{"formula": "MoPdPt4", "sg": "C2/m", "xc": "ML-r2SCAN", "imaginary part of the interband dielectric function at 5 eV": 5.89}
{"formula": "Ca4AuB2", "sg": "I4/mmm", "xc": "ML-r2SCAN", "density of states at the Fermi level with spin-orbit coupling [per eV per atom]": 0.583}